Estimated by a model fitted to DFT

Crystal; Functional; Remark; Interface separation energy [J/m^2]
fcc Cu(111)/tetragonal HgCdTe₂(112) [zincblende (110)] interface; ML-r2SCAN+rVV10; this method failed a lab check: work of separation; 1.25